ML-r²SCAN predicts that amorphous Si54Ti46 oxynitride with 37% N (remark: a learned potential made the glass) has a form. energy of -2.19 eV atom⁻¹.
ML-r²SCAN gives Sc3Si5 on AlN(10-10) a γ_int of 1.39 J/m².